ML estimates for possibly hypothetical materials.

1. Si2Ge12Sb3CSe6 [P1]: ML-r²SCAN+rVV10 Poisson ratio 0.246
2. BaPdZnGa2 [P4/mmm]: ML-DFT (r2SCAN) Poisson ratio 0.281
3. Cu9O2(AsO4)4(OH)2 [P-1]: ML-DFT (r2SCAN) Poisson ratio 0.294
4. HgZnTe2 [P3m1]: ML-DFT (r2SCAN) Poisson ratio 0.334